{"formula": "Ca9Zr3Ir6O28", "sg": "P2/c", "case": "(100) surface", "xc": "an ML model of the study of adsorption in HSE06 (starting from r²SCAN's structures)", "DFT-HSE06 adsorption energy of atomic hydrogen [eV]": -0.89}
{"formula": "KNa2Cl3", "sg": "P-3m1", "case": "(0001) surface", "xc": "ML-DFT (r2SCAN)", "meta-GGA (r2SCAN) adsorption energy for *H [eV]": 1.97}
{"formula": "Ba₃Zn₅(11-20)", "sg": "No. 194", "xc": "an ML model of the study of adsorption in HSE06+D4 (starting from r²SCAN's structures)", "H adsorption energy (HSE06+D4) [eV]": -0.52}
{"formula": "Cs₃Na₂Ti₃OsO₁₃(0 1 1)", "sg": "No. 2", "xc": "an ML model of the study of adsorption in HSE06+D4 (starting from r²SCAN's structures)", "OH adsorption energy (HSE06+D4) [eV]": 1.21}
{"formula": "UZn6TeO12", "sg": "P312", "case": "(2-1-12) surface", "xc": "an ML model of the study of adsorption in HSE06 (starting from r²SCAN's structures)", "adsorption energy E_ads of H₂O calculated with the HSE06 hybrid functional [eV]": -0.98}
{"formula": "Ca₃GdTi₄O₁₂(1 0 2)", "sg": "No. 123", "xc": "ML-RPBE", "H adsorption energy (RPBE) [eV]": -0.31}
{"formula": "Ga₂In₅IrO₁₂(1 0 2)", "sg": "No. 2", "xc": "an ML model of the study of adsorption in HSE06 (starting from r²SCAN's structures)", "DFT-HSE06 adsorption energy of atomic hydrogen [eV]": -1.10}
{"formula": "Ti8S3", "sg": "C2/m", "case": "(31-2) surface", "xc": "an ML model of the study of adsorption in HSE06 (starting from r²SCAN's structures)", "adsorption energy E_ads of CO calculated with the HSE06 hybrid functional [eV]": -3.65}
{"formula": "BaCaLa₃Sb(0 1 0)", "sg": "No. 71", "xc": "an ML model of the study of adsorption in HSE06+D4 (starting from r²SCAN's structures)", "CO adsorption energy (HSE06+D4) [eV]": -2.73}
{"formula": "SmPdHf2", "sg": "Cmcm", "case": "(010) surface", "xc": "ML-DFT (r2SCAN)", "meta-GGA (r2SCAN) adsorption energy for *H [eV]": -0.87}
{"formula": "CaCoGa₂(0 0 1)", "sg": "No. 123", "xc": "ML-RPBE", "N adsorption energy (RPBE) [eV]": -0.36}
{"formula": "Al4Po3Te3", "sg": "P-62m", "case": "(10-11) surface", "xc": "an ML model of the study of adsorption in HSE06 (starting from r²SCAN's structures)", "DFT-HSE06 adsorption energy of atomic sulfur [eV]": -0.59}
{"formula": "CaCo₂NiAg₁₀Pd₃(0 0 1)", "sg": "No. 123", "xc": "an ML model of the study of adsorption in HSE06+D4 (starting from r²SCAN+rVV10's structures)", "CO adsorption energy (HSE06+D4) [eV]": -0.96}
{"formula": "Bi₄Ru₂S₃O₁₅(0001)", "sg": "No. 160", "xc": "ML-RPBE", "C adsorption energy (RPBE) [eV]": 3.80}
{"formula": "TeSO₆(0 1 0)", "sg": "No. 2", "xc": "an ML model of the study of adsorption in HSE06 (starting from r²SCAN's structures)", "DFT-HSE06 adsorption energy of atomic oxygen [eV]": 3.90}
{"formula": "SrCd₄Sn₂(0 0 1)", "sg": "No. 136", "xc": "ML-RPBE", "RPBE adsorption energy of OH [eV]": -0.64}
{"formula": "V₄SiN₃(01-18)", "sg": "No. 166", "xc": "ML-DFT (r2SCAN)", "*H₂O adsorption energy ΔE from r2SCAN [eV]": -0.58}
{"formula": "NbRh₃Sn₂(0001)", "sg": "No. 164", "xc": "ML-DFT (r2SCAN)", "meta-GGA (r2SCAN) adsorption energy for *H [eV]": -0.07}
{"formula": "URhIn", "sg": "F-43m", "case": "(100) surface", "xc": "an ML model of the study of adsorption in HSE06 (starting from r²SCAN+rVV10's structures)", "DFT-HSE06 adsorption energy of atomic carbon [eV]": 2.72}
{"formula": "Zn₁₁SnW₁₂O₄₈(0 0 1)", "sg": "No. 5", "xc": "an ML model of the study of adsorption in HSE06+D4 (starting from r²SCAN's structures)", "H₂O adsorption energy (HSE06+D4) [eV]": -1.09}
{"formula": "HfMg₂Ti₃AgBi₂(0 0 1)", "sg": "No. 107", "xc": "ML-DFT (r2SCAN)", "meta-GGA (r2SCAN) adsorption energy for *F [eV]": -1.86}
{"formula": "V₂FeAl₃(1 1 1)", "sg": "No. 123", "xc": "ML-DFT (r2SCAN)", "meta-GGA (r2SCAN) adsorption energy for *H [eV]": -0.83}
{"formula": "YLa₂AsTe₃(0 0 1)", "sg": "No. 11", "xc": "ML-RPBE", "H adsorption energy (RPBE) [eV]": 0.79}
{"formula": "Co₁₀Ni₇N(1 1 0)", "sg": "No. 221", "xc": "ML-DFT (r2SCAN)", "meta-GGA (r2SCAN) adsorption energy for *N [eV]": -0.69}